Rough figures, taken from calculations and perturbed at random.

The approximate HSE06 result for the migration barrier (along [0 0 1]) of W migration by the interstitial mechanism in HfZrO4 (Pc, ordered ferroelectric, charge +6) (remark: r2SCAN's barrier changed by -1.08 eV from the smaller supercell to the larger, so it may not be converged in the cell's size; In r2SCAN a form with the displaced host atom further from the guest, or the host further rearranged, lies up to 0.8 eV below the lowest compact form; The r2SCAN search in 96 sites also met a path whose top is at only about 2.0 eV) is about 2.8 eV.
For Mn diffusing interstitially in hafnium dioxide (HfO2) (P21/c, monoclinic, q=+3, unpaired electrons: 4), approximate HSE06 gives the migration barrier (within the (1 0 0) plane) as about 3.1 eV.
Going by approximate HSE06, the migration barrier (in all three dimensions) for S diffusing interstitially in zinc(II) selenide (ZnSe) (F-43m, zinc-blende, q=0) should be about 0.33 eV.
When vacancy-assisted diffusion of substitutional Ca on Zn sites in zinc telluride (ZnTe) (F-43m, zinc-blende, q=-2) is treated with approximate HSE06, the migration barrier (in all three dimensions) is about 1.12 eV.
The value we adopt for the approximate r²SCAN migration barrier (within the (0 0 1) plane) of vacancy-assisted diffusion of substitutional Si on Al sites in aluminium oxide (Al2O3) (R-3c, corundum, q=-2) is 2.3 eV.
In approximate r²SCAN, the migration barrier (within the (0 0 1) plane) associated with Zr diffusing interstitially in yttrium oxyfluoride (YOF) (R-3m, rhombohedral, q=+2, unpaired electrons: 2) (remark: In r2SCAN the search met a form with two or more host atoms on other elements' sites, 4.4 eV under the path's top; If the spin changes on the way, to 0 unpaired electrons, the barrier in r2SCAN could be as low as 4.44 eV; If the spin changes on the way, to 0 unpaired electrons, the barrier in HSE06 could be as low as 4.43 eV) is about 5.14 eV.
For Sb diffusing interstitially in ordered Si0.5Ge0.5 (F-43m, ordered zinc-blende, q=+1) (remark: In r2SCAN a form with the displaced host atom further from the guest, or the host further rearranged, lies up to 0.2 eV below the lowest compact form; In r2SCAN the search met a form with two or more host atoms on other elements' sites, 1.3 eV under the path's top), we find the approximate HSE06 migration barrier (in all three dimensions) to be about 0.8 eV.
Our approximate r²SCAN estimate of the migration barrier (in all three dimensions) for As diffusing interstitially in lanthanum aluminum oxide (LaAlO3) (R-3c, rhombohedral, q=-1) (remark: r2SCAN's barrier changed by -0.35 eV from the smaller supercell to the larger, so it may not be converged in the cell's size) is 1.07 eV.
